Machine-learning estimates, not calculations

P6_3/mcm Ti5Si3(0001) on an Im-3m Ta(110) substrate | ML-r²SCAN+rVV10 | work of separation: 4.2 J/m²
Pm-3m LaSn3(100) on an I-4 Cu2ZnSnS4(100) substrate | ML-r²SCAN+rVV10 (remark: this method failed a lab check: work of separation) | work of separation: 1.5 J/m²
Fm-3m Ir(110) on a C2/c Bi2Se3O10(100) substrate | ML-r²SCAN+rVV10 (remark: this method failed a lab check: work of separation) | work of separation: 1.8 J/m²
Im-3m Ta(110) on C2/c Y2SiO5(20-1) | ML-r²SCAN+rVV10 (remark: this method failed a lab check: work of separation) | work of separation: 1.7 J/m²
I4/m Nb5Te4(100) on a R-3m LiPb(01-12) substrate | ML-r²SCAN+rVV10 | work of separation: 0.4 J/m²
Ca(001) on ZrO2(001) (tetragonal zirconia structure) | ML-r²SCAN+rVV10 (remark: this method failed a lab check: a work of adhesion's change between two substrates) | work of separation: 1.5 J/m²
Pnma TiB(001) on a R-3m CuGaO2(01-12) substrate | ML-r²SCAN+rVV10 (remark: this method failed a lab check: work of separation) | work of separation: 3.1 J/m²
Al(111)/RuB2(210) stack | ML-r²SCAN+rVV10 (remark: this method has passed no lab check, and failed one on pairs that react) | work of separation: 2.7 J/m²